{"compound": "InTiBa₃F₁₁", "space_group": "P6₃mc, No. 186", "method": "ML-r2SCAN+U", "E_form [eV/atom]": -3.77}
{"compound": "β-Al₀.₂₅In₀.₂₅Ga₁.₅O₃/β-(AlₓGa₁₋ₓ)₂O₃ (x = 0.375) heterostructure on a (010) β-Al₁.₂₅Ga₀.₇₅O₃ substrate", "method": "an ML model of a dielectric-dependent hybrid + spin-orbit coupling", "remark": "this method failed a lab check", "valence-band offset (β-Al₀.₂₅In₀.₂₅Ga₁.₅O₃ minus β-Al₀.₇₅Ga₁.₂₅O₃) [eV]": 0.06}
{"compound": "WSeS", "space_group": "P3̄m1, No. 164", "system": "Nb incorporated on the W sublattice", "method": "ML-DFT-HSE06", "remark": "further charges may be stable", "(0/−1) thermodynamic transition level above the valence band edge [eV]": 0.09}
{"compound": "amorphous Ag oxynitride with 36% N", "method": "ML-DFT-r2SCAN", "remark": "a learned potential made the glass", "formation energy [eV/atom]": -0.97}